Approximate values from a learned model for possibly hypothetical materials (not first-principles results).

Calculations on Lu3Ca on amorphous HfSiO4 with 4.5 O/nm² between them with ML-r²SCAN (remark: a learned potential made the glass) yield a unrelaxed work of separation of 2.94 J/m².

With ML-r²SCAN, we obtain for crystalline MnTa on amorphous ZrO2 with 7 O/nm² between them (remark: a learned potential made the glass) a unrelaxed work of separation of 3.02 J/m².

Calculations on a-Al2O3 covered by SnTa, with 4.5 interfacial O atoms per nm² with ML-r²SCAN (remark: a learned potential made the glass) yield a unrelaxed work of separation of 1.64 J/m².

Calculations on a-ZrO2 covered by MnSi3 with ML-r²SCAN (remark: a learned potential made the glass) yield a unrelaxed work of separation of 1.74 J/m².

Calculations on a-HfO2 covered by TaSi3 with ML-r²SCAN (remark: a learned potential made the glass) yield a unrelaxed work of separation of 1.76 J/m².

With ML-r²SCAN, we obtain for a-HfO2 covered by Al3Ga (remark: a learned potential made the glass) a unrelaxed work of separation of 1.98 J/m².

With ML-r²SCAN, we obtain for a-ZrO2 covered by BaSi3 (remark: a learned potential made the glass) a unrelaxed work of separation of 1.57 J/m².

With ML-r²SCAN, we obtain for a-HfSiO4 covered by crystalline MoVN2, with 4.5 interfacial O atoms per nm² (remark: a learned potential made the glass) a unrelaxed work of separation of 2.13 J/m².

Calculations on a-HfSiO4 covered by crystalline NiZrN2 with ML-r²SCAN (remark: a learned potential made the glass) yield a unrelaxed work of separation of 1.40 J/m².

With ML-r²SCAN, we obtain for crystalline TaN on amorphous HfSiO4 (remark: a learned potential made the glass) a unrelaxed work of separation of 0.75 J/m².

Calculations on a-HfO2 covered by crystalline HfRhN2 with ML-r²SCAN (remark: a learned potential made the glass) yield a unrelaxed work of separation of 2.39 J/m².

With ML-r²SCAN, we obtain for a-Al2O3 covered by crystalline W3Rh (remark: a learned potential made the glass) a unrelaxed work of separation of 2.47 J/m².

Calculations on a-Al2O3 covered by crystalline W3Ta with ML-r²SCAN (remark: a learned potential made the glass) yield a unrelaxed work of separation of 2.79 J/m².

Calculations on a-ZrO2 covered by crystalline TaZr with ML-r²SCAN (remark: a learned potential made the glass) yield a unrelaxed work of separation of 4.05 J/m².

With ML-r²SCAN, we obtain for a-Al2O3 covered by crystalline ReZr (remark: a learned potential made the glass) a unrelaxed work of separation of 3.89 J/m².

Calculations on crystalline Ta3NbN4 on amorphous HfSiO4 with 7 O/nm² between them with ML-r²SCAN (remark: a learned potential made the glass) yield a unrelaxed work of separation of 2.82 J/m².